Estimated by a model fitted to DFT

Task: estimate the ML-estimated r²SCAN+rVV10 result for rhombohedral PtTe(0001) grown on tetragonal CuGaSe2(101) (remark: this method failed a lab check: work of separation).
Answer: work of separation 0.42 J/m²

Task: estimate the ML-estimated r²SCAN+rVV10 result for P63/mmc Dy(0001) on Fd-3m YIr2(111).
Answer: work of separation 3.66 J/m²

Task: estimate the ML-estimated r²SCAN+rVV10 result for Pm-3m LiTl(100) on P-3m1 La2O3(0001) (remark: this method failed a lab check: work of separation).
Answer: work of separation 1.06 J/m²

Task: estimate the ML-estimated r²SCAN+rVV10 result for F-43m GaP(100) on I-42m Cu2ZnGeSe4(001).
Answer: work of separation 1.41 J/m²

Task: estimate the ML-estimated r²SCAN+rVV10 result for hexagonal NbN(10-12) grown on cubic ZnSe(110) (remark: this method failed a lab check: work of separation).
Answer: work of separation 2.31 J/m²

Q: What does ML-estimated r²SCAN+rVV10 give for cubic ErSb(100) grown on MAX-phase Zr2InN(0001)?
A: The work of separation is 2.44 J/m².

Task: estimate the ML-estimated r²SCAN+rVV10 result for hexagonal Co(0001) grown on orthorhombic BaMgF4(010) (remark: this method failed a lab check: work of separation).
Answer: work of separation 0.37 J/m²

Q: What does ML-estimated r²SCAN+rVV10 give for hexagonal Ti2GaC(0001) grown on orthorhombic Ta5B6(010)?
A: The work of separation is 5.8 J/m².

Q: What does ML-estimated r²SCAN+rVV10 give for TaN(10-10) [P-6m2] grown on tetragonal WB(001)?
A: The work of separation is 1.56 J/m².

Q: What does ML-estimated r²SCAN+rVV10 give for orthorhombic Pt2Ge3(100) grown on cubic BAs(110) (remark: this method failed a lab check: work of separation)?
A: The work of separation is 1.81 J/m².

Q: What does ML-estimated r²SCAN+rVV10 give for Fd-3m PrMg2(110) on P42/nmc ZrO2(100) (remark: this method failed a lab check: work of separation)?
A: The work of separation is 1.74 J/m².

Q: What does ML-estimated r²SCAN+rVV10 give for Fdd2 Y3Ge5(001) on P4/mmm TiAl(110)?
A: The work of separation is 3.24 J/m².

Q: What does ML-estimated r²SCAN+rVV10 give for cubic LaH2(111) grown on tetragonal Bi2O2Te(101) (remark: this method failed a lab check: work of separation)?
A: The work of separation is 1.47 J/m².

Q: What does ML-estimated r²SCAN+rVV10 give for tetragonal FePt(101) grown on orthorhombic IrSi(011)?
A: The work of separation is 3.08 J/m².

Task: estimate the ML-estimated r²SCAN+rVV10 result for cubic CdS(110) grown on orthorhombic PbCl2(100).
Answer: work of separation 0.41 J/m²

Q: What does ML-estimated r²SCAN+rVV10 give for TiAl(101) on SrMoO4(001) (scheelite structure) (remark: this method failed a lab check: a work of adhesion's change between two substrates)?
A: The work of separation is 1.39 J/m².

Q: What does ML-estimated r²SCAN+rVV10 give for trigonal TiSe2(0001) grown on tetragonal TaMoN(001)?
A: The work of separation is 1.39 J/m².

Task: estimate the ML-estimated r²SCAN+rVV10 result for Al(111) deposited on Zr-terminated SrZrO3(101) (remark: this method failed a lab check: a work of adhesion's change between two substrates).
Answer: work of separation 1.23 J/m²

Q: What does ML-estimated r²SCAN+rVV10 give for Pm-3m NbIr3(100) on R-3 Pd20Te7(11-20)?
A: The work of separation is 4.09 J/m².

Q: What does ML-estimated r²SCAN+rVV10 give for Fm-3m NiSi2(111) on I-42d CuPN2(110) (remark: this method failed a lab check: work of separation)?
A: The work of separation is 2.13 J/m².

Task: estimate the ML-estimated r²SCAN+rVV10 result for hexagonal Mg(0001) grown on tetragonal WB(001).
Answer: work of separation 2.53 J/m²

Q: What does ML-estimated r²SCAN+rVV10 give for hexagonal NbSi2(0001) grown on hexagonal Zr5Si3(0001)?
A: The work of separation is 3.75 J/m².

Task: estimate the ML-estimated r²SCAN+rVV10 result for WC-type ZrTe(11-20) grown on cubic Si(110) (remark: this method failed a lab check: work of separation).
Answer: work of separation 1.79 J/m²

Task: estimate the ML-estimated r²SCAN+rVV10 result for cubic Laves phase YRh2(111) grown on rutile-type IrO2(101).
Answer: work of separation 4.58 J/m²